Learned estimates of DFT results:

| formula | space group | functional | remark | result |
|---|---|---|---|---|
| Cs2NaTbCl6 | P1 | ML-r2SCAN+rVV10 | - | density 3.6 g/cm³ |
| Al3O3N | R32 | ML-HSE | - | volume 9.0 Å³/atom |
| scandium antimonide (ScSb) | Fm-3m, no. 225 | ML-r2SCAN+rVV10 | - | highest phonon frequency 251 cm-1 |
| HfV3Bi4Se4 | P2/c, no. 13 | ML-r2SCAN+rVV10 | probably metallic, and in good metals electrons carry most of the heat | minimum lattice thermal conductivity 0.41 W/(m K) |
| Ca2TiIrO6 | C2/c, no. 15 | ML-r²SCAN | - | longitudinal sound speed 6.9 km/s |
| FePSbO6 | P4_2nm, no. 102 | ML-r2SCAN+U and HSE06 | - | largest shear thickness coupling k2 0 % |
| Y2Mn2O3S2 | I-4m2, no. 119 | ML-HSE | - | refractive index 2.3 |
| Ba3Zn3NiPt2Au3 | I-4, no. 82 | ML-r²SCAN | - | daylight through a 10 nm film 35 % |